Within ML-r²SCAN, a-SiO₂/a-HfO₂ (oxide layer: 75% Mg + 25% Pr) (remark: a learned potential made the glass; this method failed a lab check; the HfO2 is largely crystalline) is found to have a Vth change of -0.435 V.
Within an ML model of the study of adsorption in HSE06+D4 (starting from r2SCAN's structures), the (011̄1) facet of Pd₃AlSe₅ (palladium aluminum selenide) in P3̄m1, trigonal is found to have an E_ads(N) from HSE06+D4 of 1.35 eV.